Machine-learning estimates, not calculations

[ML-estimated HSE06 hybrid DFT] 2H-AlN, vanadium interstitial defect complexed with the N vacancy (remark: shallow levels aren't counted): acceptor level (−1/0) above E_v = 4.47 eV
[ML-HSE06 hybrid DFT] BN in F-43m, Si_B-Ca_B pair: association energy ((Ca_B-Si_B)^+1 from Ca_B^0 + Si_B^+1, energy released on pairing) = 0.31 eV
[surrogate HSE06 hybrid DFT] CuAu-I ordered InGaAs2 in P-4m2, Si_Ga-Ge_Ga pair, ordered arrangement of the alloy atoms: association energy ((Ge_Ga-Si_Ga)^+2 from Ge_Ga^+1 + Si_Ga^+1, energy released on pairing) = -0.28 eV
[estimated HSE06 hybrid DFT] zinc-blende GaAs in F-43m, C on Ga's site next to Cl on As's site (remark: shallow levels aren't counted): double donor level (+1/+2) above E_v = 0.3 eV
[surrogate HSE06 hybrid DFT] beta-Si3N4 in P63/m, Na on Si's site next to Nb on Si's site: association energy ((Na_Si-Nb_Si)^-1 from Na_Si^-2 + Nb_Si^+1, energy released on pairing) = 1.71 eV
[estimated HSE06 hybrid DFT] bixbyite In2O3 in Ia-3, Na_In-Be_In pair (remark: shallow levels aren't counted): triple acceptor level (−3/−2) below E_c = 0.38 eV
[estimated r2SCAN meta-GGA] WSe2 in P6_3/mmc, Sn diffusing interstitially, bulk 2H, neutral: migration barrier = 1.09 eV
[ML-HSE06 hybrid DFT] zinc-blende InP in F-43m, P_i-Mo_In pair (remark: shallow levels aren't counted): donor level (0/+1) above E_v = 0.72 eV
[ML-estimated HSE06 hybrid DFT] α-Al2O3 in R-3c, Sc on Al's site next to Ti on Al's site: association energy ((Sc_Al-Ti_Al)^-2 from Sc_Al^-1 + Ti_Al^-1, energy released on pairing) = 0.41 eV
[ML-estimated HSE06 hybrid DFT] HfO2 in Pca2_1, Cu_i-V_O pair: association energy (Fermi level at the conduction band minimum, energy released on pairing) = 1.15 eV
[ML-HSE06 hybrid DFT] 4H-SiC, Te_C-O_C pair: association energy (Fermi level at the conduction band minimum, energy released on pairing) = 1.34 eV
[ML-predicted HSE06 hybrid DFT] alpha-quartz SiO2, C_i-Sc_Si pair: association energy (neutral pair from neutral constituents, energy released on pairing) = 3.87 eV
[estimated HSE06 hybrid DFT] wurtzite GaN in P6_3mc, Y_Ga-Sb_Ga pair: association energy ((Sb_Ga-Y_Ga)^+2 from Sb_Ga^+2 + Y_Ga^0, energy released on pairing) = 0.02 eV
[estimated HSE06 hybrid DFT] HfSiO4 in I4_1/amd, Sb_Si-Be_Si pair: association energy (Fermi level at the valence band maximum, energy released on pairing) = -0.1 eV
[surrogate HSE06 hybrid DFT] monoclinic ZrO2 in P2_1/c, O_i-Cu_i pair: association energy ((Cu_i-O_i)^+3 from Cu_i^+2 + O_i^+1, energy released on pairing) = -0.05 eV
[ML-HSE06 hybrid DFT] C in Fd-3m, Y_C-O_C pair (remark: shallow levels aren't counted): acceptor level (−1/0) above E_v = 3 eV
[ML-predicted r2SCAN meta-GGA] MoS2 in P63/mmc, Si migration by the interstitial mechanism, bulk 2H, charge -2: migration barrier = 1.1 eV
[estimated HSE06 hybrid DFT] Si-I, Sb_Si-Pd_Si pair (remark: shallow levels aren't counted): acceptor level (−1/0) above E_v = 1.01 eV
[ML-predicted r2SCAN meta-GGA] TiO2 in I4_1/amd, Se diffusing interstitially, anatase, +6 charge state: migration barrier = 2.31 eV
[ML-r2SCAN meta-GGA] CdTe in F-43m, Ca migration by the interstitial mechanism, zinc-blende, charge +2: migration barrier = 0.97 eV
[surrogate r2SCAN meta-GGA] GaP in F-43m, Pd diffusing interstitially, zinc-blende, neutral: migration barrier = 0.47 eV
[surrogate r2SCAN meta-GGA] AlAs in F-43m, Si diffusing interstitially, zinc-blende, +2 charge state: migration barrier = 1.23 eV
[ML-predicted HSE06 hybrid DFT] ceria (CeO2) in Fm-3m, Li_i-Na_Ce pair: association energy (neutral pair from neutral constituents, energy released on pairing) = 3.46 eV
[ML-predicted HSE06 hybrid DFT] beta-Ga2O3, N_i-C_i pair: association energy (Fermi level at the conduction band minimum, energy released on pairing) = 1.5 eV
[estimated r2SCAN meta-GGA] CaF2 in Fm-3m, Ca-vacancy-assisted migration of Ca-site Si, fluorite-type, neutral: migration barrier = 1.99 eV
[ML-estimated r2SCAN meta-GGA] ZrSiO4 in I4_1/amd, N diffusing interstitially, zircon-type, +1 charge state: migration barrier = 1.8 eV
[ML-predicted r2SCAN meta-GGA] Cu in Fm-3m, Cu-vacancy-assisted migration of Cu-site Te, fcc: migration barrier = 0.83 eV
[surrogate HSE06 hybrid DFT] BeO in P63mc, vanadium migration by the interstitial mechanism, wurtzite, charge +2: migration barrier = 2.08 eV
[surrogate HSE06 hybrid DFT] HfZrO4 in Pc, vacancy of Zr next to interstitial Mn, an ordered alloy: association energy ((V_Zr-Mn_i)^+2 from V_Zr^-1 + Mn_i^+3, energy released on pairing) = 4.7 eV
[ML-estimated HSE06 hybrid DFT] InGaZnO4 in P2/m, Sn_Ga-Li_In pair, ordered arrangement of the alloy atoms: association energy ((Li_In-Sn_Ga)^+2 from Li_In^+1 + Sn_Ga^+1, energy released on pairing) = -0.06 eV
[surrogate HSE06 hybrid DFT] rutile SnO2 in P42/mnm, Ca on Sn's site next to In on Sn's site: association energy ((Ca_Sn-In_Sn)^-1 from Ca_Sn^0 + In_Sn^-1, energy released on pairing) = 0.51 eV
[ML-predicted HSE06 hybrid DFT] MgO in Fm-3m, S on O's site next to a vacancy of Mg: association energy ((S_O-V_Mg)^0 from S_O^0 + V_Mg^0, energy released on pairing) = 3.45 eV